Estimates, from a fitted model

# ML-estimated band-gap energy [electron-volts]
Cd2SbN3 = 1.10
BaAl2B2O6.99F0.01 = 6.19
K2SeO3 = 4.97
IPd7S5Te = 0.83
Sr3Ta2ZnO9 (P-3m1) = 4.45
EuTiTaSe6 = 0.46
Sr1.2MgCd0.8WO6 = 3.54
ZnAg2SnO4 = 2.03